Estimates from a network trained on simulations for possibly hypothetical materials (not first-principles results).

We ran ML-r²SCAN on Li$_2$NiTeO in #43 (temperature: 300) and found that its directionally averaged lattice thermal conductivity κ$_l$ at room temperature for a monoisotopic composition (Peierls–Boltzmann equation, r2SCAN) is 4 W/mK. We ran ML-r²SCAN on LiMg2AlTe4 in I-4 (at 300 K) and found that its lattice thermal conductivity without isotope scattering is 8 W/mK. When SAs2 in P41212 (temperature: 300) is calculated with ML-r²SCAN, the directionally averaged lattice thermal conductivity κ$_l$ at room temperature for a monoisotopic composition (Peierls–Boltzmann equation, r2SCAN) is 2.2 W/mK. We ran ML-r2SCAN+rVV10 on Al2GeSiS6 in Cc (at 300 K) and found that its lattice thermal conductivity without isotope scattering is 2.0 W/mK. We ran ML-r2SCAN+rVV10 on Mg$_3$TeSe$_2$ in #36 (temperature: 300) and found that its directionally averaged lattice thermal conductivity κ$_l$ at room temperature for a monoisotopic composition (Peierls–Boltzmann equation, r2SCAN) is 10 W/mK. When Rb$_2$MnTeO$_6$ in #164 (300 K) is calculated with ML-r2SCAN+U, the lattice thermal conductivity without isotope scattering is 9 W/mK. When orthorhombic samarium chromite (300 K) is calculated with ML-r2SCAN+U, the lattice thermal conductivity without isotope scattering is 9 W/mK. When the potassium zinc oxide K$_4$ZnO$_3$ in #2 is calculated with ML-r²SCAN, the directionally averaged lattice thermal conductivity κ$_l$ at room temperature for a monoisotopic composition (Peierls–Boltzmann equation, r2SCAN) is 1.1 W/mK. We ran ML-r²SCAN on Ca18SnMo3O25 in I-4c2 (at 300 K) and found that its lattice thermal conductivity without isotope scattering is 6 W/mK. We ran ML-r²SCAN on Ca2Tl3In2GaSiS12 in C2 (at 300 K) and found that its lattice thermal conductivity without isotope scattering is 0.4 W/mK. When SrSnGeO$_5$ in #2 is calculated with ML-r²SCAN, the directionally averaged lattice thermal conductivity κ$_l$ at room temperature for a monoisotopic composition (Peierls–Boltzmann equation, r2SCAN) is 4 W/mK. We ran ML-r2SCAN+U on the iron indium molybdenum fluoride FeInMoF$_6$ in #163 (300 K) and found that its lattice thermal conductivity without isotope scattering is 0.9 W/mK. We ran ML-r2SCAN+rVV10 on ordered Sn$_{0.5}$Ge$_{0.5}$S in #26 and found that its directionally averaged lattice thermal conductivity κ$_l$ at room temperature for a monoisotopic composition (Peierls–Boltzmann equation, r2SCAN) is 2.6 W/mK. When Hf$_7$SiSe$_8$S$_8$ in #35 (300 K) is calculated with ML-r2SCAN+rVV10, the lattice thermal conductivity without isotope scattering is 4 W/mK. We ran ML-r2SCAN+rVV10 on the barium tin arsenide BaSnAs$_2$ in #140 (300 K) and found that its lattice thermal conductivity without isotope scattering is 2.4 W/mK. When LaCO$_3$ in #11 (300 K) is calculated with ML-r²SCAN, the lattice thermal conductivity without isotope scattering is 2.3 W/mK. We ran ML-r²SCAN on SrIn$_2$Si$_3$O$_{10}$ in #11 (300 K) and found that its lattice thermal conductivity without isotope scattering is 4 W/mK. When the zinc beryllium telluride ZnBeTe$_2$ in #115 (temperature: 300) is calculated with ML-r2SCAN+rVV10, the directionally averaged lattice thermal conductivity κ$_l$ at room temperature for a monoisotopic composition (Peierls–Boltzmann equation, r2SCAN) is 24 W/mK. When Cs$_8$ZnCd$_3$Ge$_4$S$_{16}$ in #2 is calculated with ML-r2SCAN+rVV10, the directionally averaged lattice thermal conductivity κ$_l$ at room temperature for a monoisotopic composition (Peierls–Boltzmann equation, r2SCAN) is 0.4 W/mK. We ran ML-r²SCAN on the barium iridium oxide Ba$_2$IrO$_4$ in #14 (300 K) and found that its lattice thermal conductivity without isotope scattering is 1.3 W/mK. We ran ML-r²SCAN on Ba$_3$Sr$_2$Si$_2$N$_6$ in #15 (300 K) and found that its lattice thermal conductivity without isotope scattering is 2.1 W/mK. We ran ML-r²SCAN on the barium copper indium sulfide Ba$_2$CuInS$_4$ in #1 (300 K) and found that its lattice thermal conductivity without isotope scattering is 0.8 W/mK. When the magnesium scandium yttrium oxide Mg$_2$ScYO$_5$ in #46 (300 K) is calculated with ML-r²SCAN, the lattice thermal conductivity without isotope scattering is 6 W/mK. When CdAu2GeS4 in Pna21 (at 300 K) is calculated with ML-r²SCAN, the lattice thermal conductivity without isotope scattering is 1.1 W/mK. When the thallium silver ruthenium oxide TlAg$_3$Ru$_2$O$_6$ in #12 (300 K) is calculated with ML-r²SCAN, the lattice thermal conductivity without isotope scattering is 6 W/mK. When Mn$_2$RbPO$_6$ in #2 (300 K) is calculated with ML-r2SCAN+U, the lattice thermal conductivity without isotope scattering is 1.5 W/mK. We ran ML-r2SCAN+rVV10 on ordered Ba$_{0.8}$Sr$_{0.2}$S in #71 (300 K) and found that its lattice thermal conductivity without isotope scattering is 5 W/mK. We ran ML-r²SCAN on BaP2 in P21/c and found that its directionally averaged lattice thermal conductivity κ$_l$ at room temperature for a monoisotopic composition (Peierls–Boltzmann equation, r2SCAN) is 0.9 W/mK. When Mg2In4Si2Te11 in C2 is calculated with ML-r2SCAN+rVV10, the directionally averaged lattice thermal conductivity κ$_l$ at room temperature for a monoisotopic composition (Peierls–Boltzmann equation, r2SCAN) is 1.3 W/mK. When ZnAlAsTe in #160 is calculated with ML-r2SCAN+rVV10, the directionally averaged lattice thermal conductivity κ$_l$ at room temperature for a monoisotopic composition (Peierls–Boltzmann equation, r2SCAN) is 24 W/mK. We ran ML-r²SCAN on Cu2SiSe3 in I-42m (at 300 K) and found that its lattice thermal conductivity without isotope scattering is 4 W/mK. When Cs$_6$Pd$_3$N$_4$O$_2$ in #164 (300 K) is calculated with ML-r²SCAN, the lattice thermal conductivity without isotope scattering is 1.1 W/mK.